According to ML-r²SCAN, ScAl2HSeS3 (I-42m) (temperature: 300) has a mean lattice thermal conductivity with one isotope of each element at 300 K by the Boltzmann equation in r2SCAN of 11 W/(m K). According to ML-r2SCAN+rVV10, Ac6BaBe3S15Sr2 (C2/m) (temperature: 300) has a mean lattice thermal conductivity with one isotope of each element at 300 K by the Boltzmann equation in r2SCAN of 1.1 W/(m K). According to ML-r²SCAN, Al4F11Se5Sm3 (P4/nmm) (at 300 K) has an isotopically pure lattice thermal conductivity of 3 W/(m K). According to ML-r2SCAN+rVV10, ordered AlTe1.5S0.5 (P1) has a mean lattice thermal conductivity with one isotope of each element at 300 K by the Boltzmann equation in r2SCAN of 4 W/(m K). At the ML-r²SCAN level, MgP2 (I4122) (temperature: 300) shows a mean lattice thermal conductivity with one isotope of each element at 300 K by the Boltzmann equation in r2SCAN of 11 W/(m K). At the ML-r2SCAN+rVV10 level, thorium nitride chloride (P4/nmm) (at 300 K) shows an isotopically pure lattice thermal conductivity of 9 W/(m K). At the ML-r²SCAN level, Hf3In2O9 (C2) (temperature: 300) shows a mean lattice thermal conductivity with one isotope of each element at 300 K by the Boltzmann equation in r2SCAN of 5 W/(m K). At the ML-r²SCAN level, Li2MgSi (P-43m) shows a mean lattice thermal conductivity with one isotope of each element at 300 K by the Boltzmann equation in r2SCAN of 3.2 W/(m K). At the ML-r²SCAN level, Cu3NbS2Te2 (Cmm2) (at 300 K) shows an isotopically pure lattice thermal conductivity of 5 W/(m K). At the ML-r2SCAN+rVV10 level, BBiCo2Ta2 (P-4m2) (temperature: 300) shows a mean lattice thermal conductivity with one isotope of each element at 300 K by the Boltzmann equation in r2SCAN of 18 W/(m K). At the ML-r2SCAN+rVV10 level, AgAlCd2Te4 (I-42m) shows a mean lattice thermal conductivity with one isotope of each element at 300 K by the Boltzmann equation in r2SCAN of 2.1 W/(m K). According to ML-r²SCAN, Ba3BiCoO12Zn6 (P21/m) (at 300 K) has an isotopically pure lattice thermal conductivity of 1.7 W/(m K). At the ML-r²SCAN level, HfZnAsN (P4/nmm) (at 300 K) shows an isotopically pure lattice thermal conductivity of 7 W/(m K). According to ML-r²SCAN, Al2Ga3HgS7 (P21/c) (at 300 K) has an isotopically pure lattice thermal conductivity of 1.5 W/(m K). According to ML-r2SCAN+U+rVV10, CsRhBr3 (P4/n) (at 300 K) has an isotopically pure lattice thermal conductivity of 0.5 W/(m K). At the ML-r²SCAN level, CdLi4O11Pt3Se (P2/c) shows a mean lattice thermal conductivity with one isotope of each element at 300 K by the Boltzmann equation in r2SCAN of 6 W/(m K). According to ML-r²SCAN, Ca3Si2P4 (P21/c) has a mean lattice thermal conductivity with one isotope of each element at 300 K by the Boltzmann equation in r2SCAN of 7 W/(m K). According to ML-r²SCAN, As8B16BiP7 (I-4) (at 300 K) has an isotopically pure lattice thermal conductivity of 113 W/(m K). According to ML-r²SCAN, Ca3Ge2Mg (Ibam) (at 300 K) has an isotopically pure lattice thermal conductivity of 2.2 W/(m K). According to ML-r²SCAN, O6ScY3 (C2/m) has a mean lattice thermal conductivity with one isotope of each element at 300 K by the Boltzmann equation in r2SCAN of 7 W/(m K). At the ML-r²SCAN level, O6SbTiY (P-31c) (at 300 K) shows an isotopically pure lattice thermal conductivity of 8 W/(m K). At the ML-r²SCAN level, AgHoO6Ti2 (Pm) shows a mean lattice thermal conductivity with one isotope of each element at 300 K by the Boltzmann equation in r2SCAN of 2.4 W/(m K). According to ML-r²SCAN, C10H6Br2O (P212121) (at 300 K) has an isotopically pure lattice thermal conductivity of 1.2 W/(m K). According to ML-r2SCAN+rVV10, C10H8BrN (P21/c) (temperature: 300) has a mean lattice thermal conductivity with one isotope of each element at 300 K by the Boltzmann equation in r2SCAN of 1.4 W/(m K). At the ML-r2SCAN+rVV10 level, Cl9DyRbScTl2 (Pnma) (at 300 K) shows an isotopically pure lattice thermal conductivity of 0.3 W/(m K). According to ML-r2SCAN+rVV10, MoSeTe3W (P3m1) (temperature: 300) has a mean lattice thermal conductivity with one isotope of each element at 300 K by the Boltzmann equation in r2SCAN of 23 W/(m K). According to ML-r2SCAN+rVV10, rubidium perchlorate (P21/m) (at 300 K) has an isotopically pure lattice thermal conductivity of 0.9 W/(m K). According to ML-r²SCAN, Cs3GaO18Sc2Te6 (P2/c) has a mean lattice thermal conductivity with one isotope of each element at 300 K by the Boltzmann equation in r2SCAN of 1.1 W/(m K). At the ML-r²SCAN level, As3BCa3 (Pnma) (at 300 K) shows an isotopically pure lattice thermal conductivity of 2.5 W/(m K). At the ML-r²SCAN level, sodium orthovanadate (P3121) (at 300 K) shows an isotopically pure lattice thermal conductivity of 1.6 W/(m K). At the ML-r²SCAN level, terbium pyrogermanate (Fd-3m) (at 300 K) shows an isotopically pure lattice thermal conductivity of 6 W/(m K). At the ML-r²SCAN level, Be2O3Zn (Pnma) shows a mean lattice thermal conductivity with one isotope of each element at 300 K by the Boltzmann equation in r2SCAN of 27 W/(m K).